Machine-learning estimates, not calculations

1. zinc-blende GaSb, vacancy-assisted diffusion of substitutional Zr on Ga sites, q = +1: surrogate r2SCAN meta-GGA migration barrier 1.99 eV
2. Al2O3 (space group C2/m), W migration by the interstitial mechanism, θ-phase, charge 0: ML-r2SCAN meta-GGA migration barrier 0.84 eV
3. zinc-blende GaP, diffusion of interstitial Mn, q = +1: estimated HSE06 hybrid DFT migration barrier 0.6 eV
4. zinc-blende GaAs, vacancy-assisted diffusion of substitutional Br on As sites, q = +1: ML-predicted r2SCAN meta-GGA migration barrier 2.56 eV
5. rock-salt TiC, vacancy-assisted diffusion of substitutional Mg on Ti sites: surrogate r2SCAN meta-GGA migration barrier 4.9 eV
6. hexagonal La2O3, diffusion of interstitial As, q = +5: ML-estimated HSE06 hybrid DFT migration barrier 2.06 eV
7. zinc-blende BAs, diffusion of interstitial N, q = -3: ML-r2SCAN meta-GGA migration barrier 1.75 eV
8. rhombohedral LiTaO3, diffusion of interstitial Ca, q = +2: ML-estimated r2SCAN meta-GGA migration barrier 2.1 eV
9. rhombohedral LaAlO3, diffusion of interstitial Sn, q = +4: ML-r2SCAN meta-GGA migration barrier 2.3 eV
10. rhombohedral YOF, vacancy-assisted diffusion of substitutional Li on Y sites, q = -5: estimated HSE06 hybrid DFT migration barrier 2.42 eV
11. wurtzite ZnO, vacancy-assisted diffusion of substitutional Y on Zn sites, q = -1: ML-predicted r2SCAN meta-GGA migration barrier 1.28 eV
12. fluorite-type CoSi2, vacancy-assisted diffusion of substitutional Y on Si sites: ML-r2SCAN meta-GGA migration barrier 2.4 eV